Estimates for ideal, clean interfaces

ML-r2SCAN+rVV10 predicts that the Ti3AlN (110) [Pm-3m]/Gd3BiO3 (100) [C2/m] interface (remark: this method failed a lab check: work of separation) has a work of separation of 2.86 J/m².
ML-r2SCAN+rVV10 gives the LiO (10-12) [P63/mmc]/Cu3AsS4 (110) [Pmn21] interface a work of separation of 0.66 J/m².
ML-r2SCAN+rVV10 gives the Ni3Sn4 (100) [C2/m]/Mg2NF (100) [I41/amd] interface (remark: this method failed a lab check: work of separation) a work of separation of 1.65 J/m².
ML-r2SCAN+rVV10 predicts that the PdCoO2 (0001) [R-3m]/ThOSe (001) [P4/nmm] interface (remark: this method failed a lab check: work of separation) has a work of separation of 2.23 J/m².
ML-r2SCAN+rVV10 predicts that the Fe (100) [Im-3m]/BeO2H2 (011) [P212121] interface (remark: this method failed a lab check: work of separation) has a work of separation of 0.43 J/m².
ML-r2SCAN+rVV10 predicts that the CoAl (110) [Pm-3m]/InP (110) [F-43m] interface (remark: this method failed a lab check: work of separation) has a work of separation of 2.22 J/m².
ML-r2SCAN+rVV10 gives the LaYO3 (001) [Pnma]/TiPtGe (110) [F-43m] interface a work of separation of 2.56 J/m².
ML-r2SCAN+rVV10 predicts that the ThGe (100) [Fm-3m]/InP (100) [F-43m] interface (remark: this method failed a lab check: work of separation) has a work of separation of 1.64 J/m².
ML-r2SCAN+rVV10 predicts that the Ni2In3 (01-11) [P-3m1]/PtSb (10-10) [P63/mmc] interface has a work of separation of 1.61 J/m².
ML-r2SCAN+rVV10 gives the InTe (111) [Fm-3m]/CaCd2P2 (10-11) [P-3m1] interface (remark: this method failed a lab check: work of separation) a work of separation of 0.59 J/m².
ML-r2SCAN+rVV10 gives P-421m BaS3(100) on R-3m RbTbSe2(11-20) a work of separation of 0.59 J/m².
ML-r2SCAN+rVV10 gives the TmMg (100) [Pm-3m]/Au (111) [Fm-3m] interface a work of separation of 3.48 J/m².
ML-r2SCAN+rVV10 predicts that the PdGe (011) [Pnma]/MoC (11-20) [P-6m2] interface has a work of separation of 2.63 J/m².
ML-r2SCAN+rVV10 predicts that the Ag (110) [Fm-3m]/W (110) [Im-3m] interface has a work of separation of 2.85 J/m².
ML-r2SCAN+rVV10 predicts that Cmc21 Sr2Nb2O7(010) on Pnma GdScO3(100) has a work of separation of 1.31 J/m².
ML-r2SCAN+rVV10 predicts that P213 RhSi(100) on Pnma Ca2Ge(100) (remark: this method failed a lab check: work of separation) has a work of separation of 1.83 J/m².